crystal & space group & system & theory & remark & result \\
\hline
AuPd$_{5}$Ga$_{10}$Ca$_{3}$ & P4/mmm, no. 123 & - & ML-DFT (PBEsol) & - & compression modulus 91 GPa \\
RuBi$_{25}$O$_{40}$ & R3, no. 146 & - & ML-DFT (r2SCAN) & - & formation energy from the elements -1.24 eV/atom \\
a-Ag$_{30}$S$_{35}$Te$_{35}$ & - & - & ML-DFT (r2SCAN) & a learned potential made the glass & dielectric constant κ (static) 27.4 \\
amorphous Hf37Nb26Zr20La17 oxide & - & - & ML-DFT (r2SCAN) & a learned potential made the glass & dielectric constant κ (static) 22.0 \\
BP(001) covered by NbN & - & - & ML-DFT (r2SCAN) & - & interfacial energy per unit area (γ$_{int}$) 0.44 J/m² \\
InZn$_{2}$Sc$_{2}$ & Cmmm, no. 65 & - & ML-hybrid DFT (HSE06) & - & predicted energy band gap 0.00 eV \\
ordered Mg$_{0.75}$Cd$_{0.25}$S & Pmn2$_{1}$, no. 31 & - & ML-DFT (r2SCAN) & - & ε$_{inf}$ 4.12 \\
monolayer HfSe2 on Mg(10-10) & - & - & ML-r2SCAN+rVV10 & - & rigid work of separation 0.64 J/m² \\
ZnSe$_{1-x}$Te$_{x}$ (x = 0.125)/ZnS$_{0.75}$Se$_{0.0625}$Te$_{0.1875}$ interface on GaAs$_{0.8125}$Sb$_{0.1875}$(001) & - & - & ML-HSE06 + SOC & this method failed a lab check & CBM of ZnS$_{0.75}$Se$_{0.0625}$Te$_{0.1875}$ relative to ZnSe$_{0.875}$Te$_{0.125}$ 0.05 eV \\
Sn(100)–ML BiOCl interface & - & - & ML-r2SCAN+rVV10 with HSE06 band edges & this method failed a lab check & electron barrier height -0.23 eV \\
Ru(11$\bar{2}$0)–ML GaTe interface & - & - & ML-r2SCAN+rVV10 with HSE06 band edges & this method failed a lab check & electron barrier height 0.88 eV \\
CdSe(100) [F$\bar{4}$3m] on Bi$_{2}$OS$_{2}$(001) [P4/nmm] & - & - & ML-r2SCAN+rVV10 with HSE06 band edges & - & VBM of CdSe relative to Bi$_{2}$OS$_{2}$ 0.29 eV \\
Pd$_{8}$Mo$_{8}$Al$_{8}$Ti$_{7}$C & P4mm, no. 99 & - & ML-DFT (r2SCAN) & - & predicted energy band gap 0.00 eV \\
CaTiO$_{3}$(010) [Pnma] on Ca$_{3}$V$_{2}$O$_{8}$(100) [C2/m] & - & - & ML-r2SCAN+rVV10 with HSE06 band edges & - & VBM of CaTiO$_{3}$ relative to Ca$_{3}$V$_{2}$O$_{8}$ 0.33 eV \\
ScAlSi2 & P-3m1 & (0001) surface & ML-DFT (r2SCAN) & - & work function 4.44 eV \\
amorphous Sr90Ta10 oxide & - & - & ML-r2SCAN with HSE06's shift & a learned potential made the glass; this method failed a lab check & predicted band gap energy by the Tauc method 4.08 eV \\